{"formula": "feldspar-type SrGa2Si2O8", "case": "Li_{Sr} defect", "xc": "ML-HSE06 hybrid DFT", "remark": "further charges may be stable", "acceptor ionization energy (0/1-) [eV]": 0.9}
{"formula": "Be6CoSb", "sg": "#2", "xc": "ML-r2SCAN meta-GGA", "Drude plasma energy ħΩ_p [eV]": 2.6}